| Formula | Space group | Method | Elastic constant (C33) [GPa] |
|---|---|---|---|
| trigonal La$_{2}$Pd$_{3}$AuGe$_{2}$ | P3m1, no. 156 | ML-DFT-r2SCAN | 120 |
| C8H16BrCoN4O5 | P21/m | ML-r²SCAN+rVV10 | 35 |
| monoclinic RaTa$_{2}$S$_{6}$ | C2/m, no. 12 | ML-r²SCAN+rVV10 | 65 |
| orthorhombic Y$_{6}$TeB$_{2}$ | Immm, no. 71 | ML-DFT-r2SCAN | 98 |
| C3H4ClCdN3S | P2_1/c, monoclinic | ML-r²SCAN+rVV10 | 26 |
| orthorhombic Sc$_{3}$ZrPd$_{7}$ | Cmcm, no. 63 | ML-DFT-r2SCAN | 201 |
| NbVO4 | P2/c | ML-r²SCAN+U | 350 |
| PtTlO2 | R-3m | ML-DFT-r2SCAN | 175 |
| trigonal Ba$_{3}$AlNb$_{2}$O$_{9}$ | P-3m1, no. 164 | ML-DFT-r2SCAN | 322 |
| Mn6Zn7Ni6O28 | Pnma | ML-r²SCAN+U | 255 |
| trigonal Ti$_{12}$Nb$_{6}$Al$_{4}$Ga$_{2}$N$_{3}$ | P-3m1, no. 164 | ML-DFT-r2SCAN | 287 |
| hexagonal Co$_{2}$AsP$_{2}$ | P-62m, no. 189 | ML-DFT-r2SCAN | 330 |
| monoclinic Sr$_{3}$IrZn$_{3}$ | C2/m, no. 12 | ML-DFT-r2SCAN | 56 |
| monoclinic Ni$_{2}$PtO$_{4}$ | C2/m, no. 12 | ML-DFT-r2SCAN | 292 |
| tetragonal ThTiMo$_{2}$ | P4mm, no. 99 | ML-DFT-r2SCAN | 187 |
| tetragonal NiSrMo$_{2}$O$_{8}$ | I-4m2, no. 119 | ML-DFT-r2SCAN | 184 |
| rhombohedral Y$_{2}$Mg$_{7}$ | R-3m, no. 166 | ML-DFT-r2SCAN | 89 |
| trigonal BaZn$_{2}$F$_{6}$ | P-31m, no. 162 | ML-DFT-r2SCAN | 76 |
| orthorhombic RbLu$_{9}$Al$_{3}$CdO$_{18}$ | Fmm2, no. 42 | ML-DFT-r2SCAN | 223 |
| tetragonal La$_{6}$Mg$_{11}$Al$_{2}$Pt$_{4}$Au$_{2}$ | P4mm, no. 99 | ML-DFT-r2SCAN | 90 |
| CdFe2Si4O12 | C2 | ML-r²SCAN+U and HSE06 | 250 |
| Ir3PtGa4 | P4/mmm | ML-DFT-r2SCAN | 279 |
| tetragonal RhPt$_{5}$ | P4/mmm, no. 123 | ML-DFT-r2SCAN | 339 |
| tetragonal Gd$_{3}$Sn$_{7}$Te$_{3}$O$_{20}$ | P4$_{2}$nm, no. 102 | ML-r²SCAN+U | 130 |